At the ML-r²SCAN+rVV10 with HSE06 band edges level, As(Se) in ScSiSe3 in R-3 (remark: further charges may be stable) shows a transition level above valence band (0/-1) of 1.05 eV.
At the ML-r2SCAN level, BiV/a-SiO2 (remark: a learned potential made the glass; this method failed a lab check) shows an effective work function of 4.15 eV.